Surrogate-model predictions

According to surrogate r2SCAN+rVV10, I4/mcm W5Si3(110) on R-3 Mo3Te4(01-12) has an ideal work of separation (W_sep) of 1.76 J m-2.